Surrogate-model predictions

Q: What does ML-predicted HSE06 give for substitutional W on the Zr site as a nearest neighbour of an extra H atom between lattice sites in baddeleyite (ZrO2) (remark: shallow levels aren't counted)?
A: The transition level above valence band (+2/+1) is 3.25 eV.

Q: What does ML-predicted DFT-HSE06 give for a Mg-on-Hf substitution adjacent to interstitial vanadium in baddeleyite-type HfO₂ (remark: shallow levels aren't counted)?
A: The double acceptor level (−/2−) above E_v is 4.69 eV.